Surrogate-model predictions

BAs in F-43m, Ni migration by the interstitial mechanism, zinc-blende, charge +2
functional: estimated r2SCAN
migration barrier: 1.74 eV